Read every value below as a machine-learned estimate of what the stated method would give, not as a calculation or measurement. Some random noise has been added.

Question: For Si containing Na at an interstitial site attached to the dopant-decorated vacancy Te3V, what is the interstitial trapping energy (energy before capture minus energy after, neutral charge states throughout) in estimated HSE06? Answer: about 1.2 eV.
Modelling a substitutional Br dopant neighboring a substitutional Ga dopant in Si with estimated HSE06, one finds that the binding energy (positive if they attract) (between neutral defects) is 1.4 eV.
With the estimated HSE06 functional, the trap binding energy (last interstitial only, all species neutral, positive if trapped) for one Cu atom in an interstitial position bound to a vacancy with four Bi on neighbouring lattice sites in diamond cubic elemental silicon works out to about 1.03 eV.
At the estimated HSE06 level, the association energy for neutral defects (positive if bound) for Ba on Si's site next to interstitial Co in zinc-blende SiGe (F-43m, an ordered alloy) is 2.48 eV.
In the estimated HSE06 description of the vacancy-centred InGe3V cluster in Si, the total binding energy (fully separated minus clustered, neutral charge states throughout) is 3.8 eV.
Within the estimated HSE06 approximation, the binding energy (positive if they attract) (between neutral defects) for beryllium on a lattice site complexed with chromium on a lattice site in Si takes the value 0.7 eV.
The predicted attachment energy (one extra neutral interstitial joining a neutral cluster, positive if bound) for an interstitial C atom attached to the dopant-decorated vacancy BV in diamond-cubic Ge, using estimated HSE06, is 4.8 eV.
In this work, the binding energy of the complex (positive means attraction) for neutral pair from neutral constituents for the Sn<sub>Ge</sub>–Sr<sub>Ge</sub> pair in diamond-cubic germanium (No. 227) at the estimated HSE06 level is 0.10 eV.
Estimated HSE06 puts the complex binding energy (neutral defects, positive = bound) for a nearest-neighbor Co_{Si}–Zn_{Si} pair in diamond cubic Si (Fd-3m, cubic) at 0.26 eV.
Turning to the InMg3V complex in diamond-cubic Ge (Fd-3m), the estimated HSE06 total binding energy (energy released on assembling the neutral cluster from isolated neutral defects) amounts to 4.4 eV.
Q: What is the estimated HSE06 binding energy (positive if they attract) (between neutral defects) for Nb on Ge's site next to interstitial O in diamond-cubic Ge (Fd-3m)? A: 2.00 eV.
Our estimated HSE06 estimate of the binding energy E_b (energy released on pairing) for neutral pair from neutral constituents for a substitutional beryllium impurity next to a substitutional vanadium impurity in α-germanium is about 0.59 eV.
The estimated HSE06 trap binding energy (last interstitial only, all species neutral, positive if trapped) for the defect in Ge made by adding interstitial Ta to a vacant site bordered by one B in substitutional positions is 4.5 eV.
The binding energy E<sub>b</sub> (neutral defects, energy released on pairing) for the Y-Co pair (Y<sub>Si</sub>–Co<sub>Si</sub>) in zinc-blende SiGe (ordered arrangement of the alloy atoms), according to estimated HSE06, is about 0.8 eV.
[estimated HSE06] The interstitial detachment energy (cost of moving the added interstitial far from the cluster, all species neutral) for the Nb_i defect added to a single S3V defect in germanium is 2.54 eV.
Applied to O on Ge's site next to interstitial Ta in diamond-cubic Ge (Fd-3m), estimated HSE06 gives the E_bind (positive means attraction) for neutral pair from neutral constituents as about 3.4 eV.
With the estimated HSE06 functional, the binding energy (positive if they attract) (between neutral defects) for a Zn interstitial defect complexed with substitutional S (Znᵢ–S_Ge) in α-Ge works out to about 2.1 eV.
